BiSn$_{16}$Ba$_4$P (Imm2) was studied in ML-r2SCAN, where its shear modulus equals 14.0 GPa.
Os$_2$VHf$_3$N (P$\bar{6}$2m) was studied in ML-r2SCAN, where its shear modulus equals 120 GPa.
Pt$_3$Ti$_5$Si (P6$_3$/mcm) was studied in ML-r2SCAN, where its shear modulus equals 66 GPa.
Within ML-r2SCAN+rVV10, Ti8Sn (I4/mmm) is found to have a shear modulus of 47.6 GPa.
SrNiAgGe (P4/nmm) was studied in ML-r2SCAN, where its shear modulus equals 22.6 GPa.
Within ML-r2SCAN, RuNiY$_2$ (P4$_1$) is found to have a shear modulus of 36.4 GPa.
Within ML-r2SCAN+rVV10, Hf$_9$Be$_8$Te$_8$ (Pmm2) is found to have a shear modulus of 45.8 GPa.
Pd$_3$MgBa$_2$B$_4$ (P$\bar{4}$m2) was studied in ML-r2SCAN, where its shear modulus equals 29.6 GPa.
Ni$_{12}$NbZr$_3$ (Im$\bar{3}$m) was studied in ML-r2SCAN, where its shear modulus equals 81 GPa.
Within ML-r2SCAN+U, ZrSi$_3$O$_8$ (Cmmm) is found to have a shear modulus of 177 GPa.
Ru$_9$Ag$_6$Co$_3$Mg$_6$Hf$_{12}$Sr (I4/mmm) was studied in ML-r2SCAN, where its shear modulus equals 60 GPa.
Within ML-r2SCAN, Zn$_5$Ba$_2$Te$_3$O$_{16}$ (P2$_1$) is found to have a shear modulus of 41.5 GPa.